# Approximate values from a learned model for possibly hypothetical materials (not first-principles results)

ML-r²SCAN run on amorphous nickel-strontium-aluminum-silicon (58 at.% Ni, 6 at.% Sr, 5 at.% Al and 31 at.% Si) (remark: a learned potential made the glass) finished: mass density ρ_m = 6.3 g/cm³
ML-r²SCAN run on tetragonal copper magnesium oxide CuMg4O5 (space group I4/mmm), neutral point defect Va_{O}, O-rich regime finished: defect formation energy = 4.0 eV
ML-r²SCAN run on monoclinic NaLaSiSe4 (space group P2_1) finished: B_0 = 25 GPa
ML-r²SCAN run on orthorhombic thorium silicide Th3Si4 (space group Immm), (001) face finished: workfunction = 2.6 eV
ML-r²SCAN run on cubic zinc lanthanum oxide ZnLa2O4 (space group Fd-3m) finished: ε_s = 24
ML-vdW-DF3-opt2 run on monoclinic potassium protactinium bromide K2PaBr6 (space group P2_1/c) finished: formation energy per atom = -1.7 eV/atom
ML-r²SCAN run on SrAu3Si2 (space group C2/m) (remark: without LO-TO splitting) finished: highest phonon wavenumber at q = 0 (without LO–TO splitting) = 374 cm^-1
ML-r²SCAN run on non-crystalline Y-doped HfO2 (17 cation % Y) (remark: a learned potential made the glass) finished: zero-frequency dielectric constant = 19